Machine-learning estimates, not calculations

Within surrogate HSE06, substitutional Te on the N site and the S_N substitutional defect on neighbouring sites in wurtzite GaN (space group P63mc) is found to have a Fermi-level-dependent binding energy at the valence band's top of -0.57 eV. Within surrogate HSE06, a nearest-neighbor pair of interstitial copper and fluorine on the carbon site in 4H-SiC is found to have an energy gain upon F_C(+1) + Cu_i(0) → F_C–Cu_i(+1) of 1.68 eV. Within surrogate HSE06, Sr on the Hf sublattice with Na occupying one Hf site as its nearest neighbour in monoclinic HfO2 (remark: shallow levels aren't counted) is found to have a 0/-1 level relative to the VBM of 0.88 eV. Interstitial F directly beside Se on the O sublattice in α-Al2O3 was studied in ML-estimated HSE06, where its binding energy of the pair in charge state +4 equals 1.31 eV.